Estimates, from a fitted model

For each compound: ML-estimated energy of formation [eV/atom]; ML-estimated Youngs modulus [GPa]; ML-estimated shear modulus [GPa]
CeMn3 -0.16 100 38
Er3Ga4 -0.69 122 50
K3SiI6Cl -1.2 13.0 5.1
Cs2CrS4 -1.1 16.9 6.6
LiBrO3 -0.74 48.0 19
Te4Ta3 -0.42 83 33
Zr2Br3 (C2/m) -1.5 48.2 18
Re3Sb7 0.02 176 71